According to ML-r²SCAN, CaTi6Sn6 (P6/mmm) has a reflectance (633 nm) of 48.6 %.
According to ML-r²SCAN+rVV10 with HSE06 band edges, the BeF2 (10-10)/YAlO3 (100) heterointerface has a conduction offset (film less substrate) of 0.14 eV.
According to ML-r²SCAN, Hf5Co4V (P4/mmm) has an elastic constant (C11) of 244 GPa.
According to ML-r²SCAN, AuAgZnZr2 (I4mm) has a resistivity times mean free path of 18.2 ×10⁻¹⁶ Ω m².
According to ML-r²SCAN+rVV10, In3Bi2As (I4/mmm) has a highest plasma frequency of 6.61 eV.
At the ML-r²SCAN level, Li2CdGeO4 (No. 121) (calculated at 300 K) shows a lattice thermal conductivity of 8.8 W/(m K).
At the ML-HSE level, Ir on the P site (Ir_P) in LaP2 (No. 14) (remark: further charges may be stable) shows a transition level below conduction band (0/-1) of 0.12 eV.
At the ML-r²SCAN+rVV10 level, ordered CuIn0.5Ga0.5Te2 (No. 82) shows a predicted least direct gap slope with log volume of -4.31 eV.